Within ML-DFT-PBEsol, orthorhombic NbSi (niobium silicide) (Cmcm) is found to have an intrinsic resistivity at 300 K of 21.0 μΩ cm.

TiAl3FeGe2Pt12 (P63/mmc) was studied in ML-DFT-r2SCAN, where its predicted VBM–CBM gap equals 0.00 eV.